Estimates, from a fitted model

# ML-estimated maximum zone-centre phonon frequency [wavenumbers]; ML-estimated bulk modulus K [GPa]; ML-estimated Young modulus [GPa]; ML-estimated shear modulus [GPa]; ML-estimated volume per atom [Å³/atom]
CsAsOF4: 904 16.6 22.9 9.1 17.84
YPF$_8$: 937 30.0 39.4 15.6 13.95
TaPO4: 1154 78 134 52 12.65
Sm2Sb4Ir2O17: 822 143 175 68 12.50
Ba$_3$Na$_3$Al$_7$S$_{15}$: 521 34.1 47.8 18.9 23.9
Pr$_2$Os$_2$O$_7$: 663 177 196 75 12.65
CaY$_2$O$_4$: 628 121 169 68 13.82
NdFe3(GaO3)4: 732 205 211 79 10.57
Mg$_2$Sb$_{1.8}$P$_{0.2}$O$_7$: 917 168 220 84 11.03
NiPdF$_6$ [R$\bar{3}$, #148]: 584 41.9 75 32.1 11.83
RbS$_4$ [R$\bar{3}$m, #166]: 498 10.6 16.0 6.2 28.5
Li$_{0.7}$CoO$_{1.8}$S$_{0.2}$ [R$\bar{3}$m, #166]: 916 92 106 41.1 10.70
As$_{0.79}$GaP$_{0.21}$: 351 77 117 48.1 22.1
LiTeAs: 333 26.1 35.0 14.1 24.0
Sc$_{0.969}$Nb$_{2.94}$Pt$_{0.06}$S$_6$: 431 99 140 59 18.65
YbCo$_2$Ga$_2$: 275 104 117 44.0 15.92
CuSi$_3$SO$_{10}$: 1346 45.3 75 30.0 12.62
MnNbO$_2$: 558 168 217 87 11.46
Ba$_{0.06}$Ca$_{1.94}$Fe$_{0.47}$Ni$_{0.5}$Te$_{0.94}$O$_6$: 749 151 174 69 11.81
Rb$_3$TmCrF$_9$: 548 47.0 62 25.2 16.38
Pb0.4Sn0.34Ge0.06In0.2Te: 62.6 36.8 52 19.9 32.2
Ba$_3$MnFeO$_6$ [C2/c, #15]: 680 98 117 45.7 15.58
andalusite-type Al$_2$GeO$_5$: 998 143 226 88 11.11
Mg$_2$BaNiSe$_4$: 306 42.4 60 23.1 24.4
K$_5$GeSb$_3$: 240 17.2 21.9 8.6 36.5
SrVS3 [P63/mmc]: 384 57 64 25.0 20.4
CFN [Pmmn, #59]: 2416 5.8 10.4 4.34 15.18
Cs$_9$Sb$_4$Br$_{21}$: 186 11.6 15.9 6.2 39.2
CaTb$_2$MnO$_6$: 666 161 196 78 12.04
I2O10Sb4WY2: 806 52 71 28.8 18.01
Sr4AlCl3: 234 29.7 40.9 16.4 32.0
SiPbF$_6$: 726 52 64 25.6 12.50